Estimated by a model fitted to DFT

anatase (TiO2), C-Nb pair (C_Ti–Nb_Ti); ML-predicted HSE; binding energy (positive if they attract) (between neutral defects) 0.18 eV
4H-SiC [P6_3mc], Ga-Ga pair (Ga_C–Ga_Si); surrogate HSE; binding energy (positive if they attract) (Ga_C(+2) + Ga_Si(0) → Ga_C–Ga_Si(+2)) 1.44 eV
monoclinic Ga2O3, Sc-Fe pair (Sc_Ga–Fe_i); ML-predicted HSE; binding energy (positive if they attract) (Sc_Ga(0) + Fe_i(0) → Sc_Ga–Fe_i(0)) 0.17 eV
gallium arsenide (GaAs), La-Ti pair (La_Ga–Ti_Ga); estimated HSE; binding energy (positive if they attract) (between neutral defects) 0.09 eV
garnet Al5Y3O12, interstitial Sn diffusion, q=+2; ML-HSE; migration barrier 0.94 eV
Si2N2O [Cmc2_1], As-S pair (As_O–S_O); estimated HSE (remark: shallow levels aren't counted); transition level above valence band (-1/-3) 6.56 eV
monoclinic HfO2 [P21/c], S on O's site next to interstitial Na; ML-estimated HSE; binding energy (positive if they attract) (between neutral defects) 0.34 eV
bixbyite In2O3 [Ia-3], Al on In's site next to Ca on In's site; ML-HSE (remark: shallow levels aren't counted); transition level above valence band (0/-1) 0.99 eV
zincblende Si0.5Ge0.5 [F-43m], H-N pair (H_Si–N_Si), long-range-ordered alloy; ML-estimated HSE (remark: shallow levels aren't counted); transition level above valence band (0/-1) 0.2 eV
magnesium oxide (MgO), As-Li pair (As_O–Li_Mg); ML-HSE; binding energy (positive if they attract) (As_O(+1) + Li_Mg(-1) → As_O–Li_Mg(0)) 1.13 eV
Ge, Zn-Li pair (Zn_Ge–Li_i); estimated HSE; binding energy (positive if they attract) (Zn_Ge(-2) + Li_i(+1) → Zn_Ge–Li_i(-1)) 0.71 eV
aluminum nitride (AlN), Se-Zr pair (Se_N–Zr_Al); ML-HSE; binding energy (positive if they attract) (Fermi level at mid-gap) -0.62 eV
bulk 2H-WS2, interstitial Si diffusion, q=0; ML-predicted r²SCAN; migration barrier 0.93 eV
h-BN [P6_3/mmc], Fe-N pair (Fe_B–N_i); ML-predicted HSE; binding energy (positive if they attract) (Fe_B(-1) + N_i(-2) → Fe_B–N_i(-3)) 0.54 eV
cubic Y2O3 [Ia-3], K-Na pair (K_i–Na_i); ML-HSE; binding energy (positive if they attract) (between neutral defects) 0.45 eV
monoclinic ZrO2, F-Mo pair (F_O–Mo_Zr); surrogate HSE (remark: shallow levels aren't counted); transition level above valence band (0/-1) 5.1 eV